NaSrCdO₃ (Immm, No. 71)
functional: ML-r2SCAN
bulk modulus: 82 GPa

TiRh₃Cr₂ (C2/m, No. 12)
functional: ML-r2SCAN
bulk modulus: 191 GPa